Compound & Symmetry & System & Method & Result \\
\hline
triclinic MnTi4H4O4·4H2O & P-1 & - & ML-r2SCAN+U+rVV10 and HSE06 & high-frequency dielectric constant ε_∞ 3.75 \\
tetragonal SiNiIr5 & P4/mmm & - & ML-DFT (r2SCAN) & plasma energy ħω_p (r2SCAN) 4.80 eV \\
triclinic CoCr8Zr7F48 & P-1 & - & ML-r2SCAN+U & estimated bandgap 0.40 eV \\
tetragonal Na2ZnSnO4(100) & I-4 & - & ML-r2SCAN+U & specific surface energy 0.94 J/m2 \\
K2Ca2Al2SiO8 & P-1 & - & ML-r2SCANh & high-frequency dielectric constant ε_∞ 2.64 \\
orthorhombic Mg2HfO4(010) & Pnma & from the bulk band edges & ML-hybrid DFT (HSE06) & VBM depth below vacuum 7.28 eV \\
tetragonal Rh2PtGa & P4/mmm & - & ML-DFT (r2SCAN) & formation energy per atom -0.41 eV per atom \\
CsLiSi2 & R3 & - & ML-DFT (r2SCAN) & Tr(κ_L)/3 of the isotopically pure material at 300 K (BTE, r2SCAN functional) 0.65 W/(m K) \\